A fitted model's guesses (not first-principles results):

ML-DFT-HSE06 gives HfTa2Te4Se2 (No. 156) an estimated energy gap of 0.00 eV.